# Estimates from a network trained on simulations for known or invented materials (not simulated directly)

ML-DFT-PBEsol gives Ba2LuIrO6 in Fm-3m a phonon-limited resistivity at 300 K of 64 μΩ cm.

ML-DFT (r2SCAN) predicts that trigonal Mn5Fe in No. 164 has a phonon-limited resistivity at 300 K of 44.3 μΩ cm.

ML-DFT (r2SCAN) predicts that YSc3Au2 in Pmc21 has a phonon-limited resistivity at 300 K of 107 μΩ cm.

ML-DFT (r2SCAN) predicts that L12 TiRh3 has a phonon-limited resistivity at 300 K of 11.8 μΩ cm.

ML-DFT-PBEsol gives orthorhombic Sc2TiB5 in No. 63 a phonon-limited resistivity at 300 K of 14.8 μΩ cm.

ML-DFT-PBEsol predicts that La2MgSiGe in Pmc21 has a phonon-limited resistivity at 300 K of 93 μΩ cm.

ML-DFT (r2SCAN) predicts that cubic ScNi2Au in No. 225 has a phonon-limited resistivity at 300 K of 11.3 μΩ cm.

ML-DFT (r2SCAN) gives W8GaC4 in C2/m a phonon-limited resistivity at 300 K of 79 μΩ cm.

ML-DFT-PBEsol predicts that orthorhombic BiB in No. 62 has a phonon-limited resistivity at 300 K of 20.3 μΩ cm.

ML-DFT (r2SCAN) predicts that rhombohedral In2Hf5N3 in No. 166 has a phonon-limited resistivity at 300 K of 51 μΩ cm.

ML-DFT (r2SCAN) predicts that N2Tb3Se6 in C2/m has a phonon-limited resistivity at 300 K of 65 μΩ cm.

ML-DFT (r2SCAN) predicts that tetragonal Zr6Ti3CuTe2 in No. 111 has a phonon-limited resistivity at 300 K of 136 μΩ cm.

ML-DFT-PBEsol predicts that cubic Cu2MnZn in No. 225 has a phonon-limited resistivity at 300 K of 6.6 μΩ cm.

ML-DFT-PBEsol gives tetragonal Y4Si3Se in No. 139 a phonon-limited resistivity at 300 K of 28.1 μΩ cm.

ML-DFT (r2SCAN) predicts that trigonal Mg12C in No. 164 has a phonon-limited resistivity at 300 K of 10.8 μΩ cm.

ML-DFT (r2SCAN) gives 413 MAX phase AlTi4N3 a phonon-limited resistivity at 300 K of 48 μΩ cm.

ML-DFT (r2SCAN) predicts that tetragonal BaPdAl3 in No. 107 has a phonon-limited resistivity at 300 K of 23.3 μΩ cm.

ML-DFT (r2SCAN) gives cubic ScMg2 in No. 227 a phonon-limited resistivity at 300 K of 19.9 μΩ cm.

ML-DFT-PBEsol gives tetragonal Zn3BS4 in No. 121 a phonon-limited resistivity at 300 K of 39.3 μΩ cm.

ML-DFT (r2SCAN) gives rhombohedral Hf11HgGe2B9 in No. 166 a phonon-limited resistivity at 300 K of 30.8 μΩ cm.

ML-DFT (r2SCAN) gives tetragonal GaAg3Cl2 in No. 109 a phonon-limited resistivity at 300 K of 42.8 μΩ cm.

ML-DFT-PBEsol gives tetragonal GdAg2B2C in No. 139 a phonon-limited resistivity at 300 K of 19.5 μΩ cm.

ML-PBEsol+SOC gives cubic FeNbTe in No. 216 a phonon-limited resistivity at 300 K of 70 μΩ cm.

ML-DFT (r2SCAN) gives rhombohedral Fe6CoTe8As8Rh in No. 146 a phonon-limited resistivity at 300 K of 87 μΩ cm.